Estimates from a network trained on simulations for known or invented materials (not simulated directly):

MnSn2Se4 [#12] was studied in ML-r2SCAN+rVV10 (remark: without LO-TO splitting), where its highest optical phonon frequency at Γ equals 210 1/cm.
Within ML-r2SCAN, La14Y7As3P6Se18 [#148] (remark: without LO-TO splitting) is found to have a highest optical phonon frequency at Γ of 284 1/cm.
Within ML-r2SCAN, YHf4PdRuO6 [#5] (remark: without LO-TO splitting) is found to have a highest optical phonon frequency at Γ of 641 1/cm.
Within ML-r2SCAN, Ta7Ti9FeC11 [#160] (remark: without LO-TO splitting) is found to have a highest optical phonon frequency at Γ of 713 1/cm.
Within ML-r2SCANh, MnNb2O6 (manganese(II) niobate) [#9] (remark: without LO-TO splitting) is found to have a highest optical phonon frequency at Γ of 876 1/cm.
Sn2(BO3)F [#176] was studied in ML-r2SCAN (remark: without LO-TO splitting), where its highest optical phonon frequency at Γ equals 1260 1/cm.
Within ML-r2SCANh, ScTaO4 (scandium orthotantalate) [#60] (remark: without LO-TO splitting) is found to have a highest optical phonon frequency at Γ of 861 1/cm.
PaCu5SiTe7 [#107] was studied in ML-r2SCAN+rVV10 (remark: without LO-TO splitting), where its highest optical phonon frequency at Γ equals 329 1/cm.
Within ML-r2SCAN, Ta9Te8 [P1] (remark: without LO-TO splitting) is found to have a highest optical phonon frequency at Γ of 226 1/cm.
K2CaCd2O4 [#12] was studied in ML-r2SCAN (remark: without LO-TO splitting), where its highest optical phonon frequency at Γ equals 540 1/cm.
Gd2CdZrO6 [Ibca] was studied in ML-r2SCAN (remark: without LO-TO splitting), where its highest optical phonon frequency at Γ equals 645 1/cm.
TiZn2 [#65] was studied in ML-r2SCAN (remark: without LO-TO splitting), where its highest optical phonon frequency at Γ equals 264 1/cm.
Within ML-r2SCAN, AlZn3B2N5 [P21] (remark: without LO-TO splitting) is found to have a highest optical phonon frequency at Γ of 1561 1/cm.
Within ML-r2SCAN+rVV10, KAgTe [P63/mmc] (remark: without LO-TO splitting) is found to have a highest optical phonon frequency at Γ of 148 1/cm.
Within ML-r2SCAN+rVV10, ZnGaSnAs3 [#17] (remark: without LO-TO splitting) is found to have a highest optical phonon frequency at Γ of 263 1/cm.
Within ML-r2SCAN, Na2SeO4 [Fddd] (remark: without LO-TO splitting) is found to have a highest optical phonon frequency at Γ of 894 1/cm.
Within ML-r2SCAN+rVV10, BaGeS3 [#14] (remark: without LO-TO splitting) is found to have a highest optical phonon frequency at Γ of 445 1/cm.
Within ML-r2SCAN, AlWO4 [#28] (remark: without LO-TO splitting) is found to have a highest optical phonon frequency at Γ of 889 1/cm.
Within ML-r2SCAN+rVV10, NbSn7HgMo3Se22 [#164] (remark: without LO-TO splitting) is found to have a highest optical phonon frequency at Γ of 282 1/cm.
K3Po(NO3)F6 [#194] was studied in ML-r2SCAN (remark: without LO-TO splitting), where its highest optical phonon frequency at Γ equals 1398 1/cm.
CoScF6 [#5] was studied in ML-r2SCAN+U (remark: without LO-TO splitting), where its highest optical phonon frequency at Γ equals 623 1/cm.
Within ML-r2SCAN, Co2N (dicobalt nitride) [#140] (remark: without LO-TO splitting) is found to have a highest optical phonon frequency at Γ of 604 1/cm.
Within ML-r2SCAN+rVV10, SrGaAlS4 [#70] (remark: without LO-TO splitting) is found to have a highest optical phonon frequency at Γ of 494 1/cm.
Au2O2F3 [#2] was studied in ML-r2SCAN+U (remark: without LO-TO splitting), where its highest optical phonon frequency at Γ equals 825 1/cm.
Within ML-r2SCAN+rVV10, Cs3RbP2Au2 [Fdd2] (remark: without LO-TO splitting) is found to have a highest optical phonon frequency at Γ of 304 1/cm.
Within ML-r2SCAN+rVV10, CaCu2SnGeAs4 [#8] (remark: without LO-TO splitting) is found to have a highest optical phonon frequency at Γ of 286 1/cm.
ZnGa2Te2Se2 [#1] was studied in ML-r2SCAN+rVV10 (remark: without LO-TO splitting), where its highest optical phonon frequency at Γ equals 241 1/cm.
Within ML-r2SCAN+rVV10, KTlCO3 [#137] (remark: without LO-TO splitting) is found to have a highest optical phonon frequency at Γ of 1467 1/cm.
Ga2GeO5 [#2] was studied in ML-r2SCAN+U (remark: without LO-TO splitting), where its highest optical phonon frequency at Γ equals 850 1/cm.
Within ML-r2SCAN+rVV10, Cr2SbS4 [#126] (remark: without LO-TO splitting) is found to have a highest optical phonon frequency at Γ of 373 1/cm.
SrMn3Cd3O11 [#9] was studied in ML-r2SCAN+U (remark: without LO-TO splitting), where its highest optical phonon frequency at Γ equals 755 1/cm.
BaMg3Be16ZnP14 [#1] was studied in ML-r2SCAN+rVV10 (remark: without LO-TO splitting), where its highest optical phonon frequency at Γ equals 610 1/cm.